ML estimates (not calculations):

CdZn3Se4 in Pmn21, interstitial Se by ML-HSE06 (remark: further charges may be stable) → (+1/0) thermodynamic transition level above the valence band edge 0.3 eV
ZnS0.5625Se0.125Te0.3125/AlSb0.1875As0.8125 heterojunction, strained to InP (001) by ML-HSE06 + SOC (remark: this method failed a lab check) → E_c(AlAs0.8125Sb0.1875) - E_c(ZnS0.5625Se0.125Te0.3125) 0.1 eV
Bi2Li4Mg2Ni9O21 in P-1, triclinic by ML-r2SCAN+U → electron effective mass m* 2.2 m_e
double-layer TaCoTe2 by ML-r2SCAN+rVV10 (remark: this method failed a lab check) → work of separation 0.37 J/m^2
C6Cs2FeMoN6 in P21/c, monoclinic by ML-r2SCAN (remark: without LO-TO splitting) → highest optical phonon frequency at Γ 2185 cm^-1
amorphous C48Ta52 at 2.469 g/cm³ by ML-r2SCAN+rVV10 (remark: a learned potential made the glass) → Young's modulus E 278 GPa
HfSi/a-HfO2 interface, with 4.5 interfacial O atoms per nm² by ML-r2SCAN (remark: a learned potential made the glass; this method failed a lab check) → metal gate effective work function 3.9 eV
SrCa2PbSe3S in P4/mmm, neutral Ca vacancy, Ca-rich by ML-r2SCAN+rVV10 → formation energy 6.0 eV
Hf5Si3/β-Ga2O3(001) metal-semiconductor junction by ML-r2SCAN → interface energy E_int -2.0 J/m^2
Ag2CuMnO4 in C2/m by ML-HSE06 → high-frequency relative permittivity 6.8
Cu2CdSiSe2S2 in C2, Al on Si's site by ML-HSE06 (remark: further charges may be stable) → (0/-1) thermodynamic transition level above the valence band edge 0.1 eV
Cu2SSe2Y2 in C2/m, monoclinic by ML-r2SCAN+rVV10 → effective mass (holes) 0.7 m_e
Nb2Ir3Si in P63/mmc, (10-12) surface by ML-r2SCAN → vacuum work function 4.3 eV
AsCoHf in F-43m, cubic by ML-r2SCAN → estimated electronic band gap 1.5 eV
amorphous Si52Bi33Ge15 oxide by ML-r2SCAN (remark: a learned potential made the glass) → ε(0) 9
O5TiY2 in P42/nmc, tetragonal by ML-HSE06 → high-frequency relative permittivity 3.8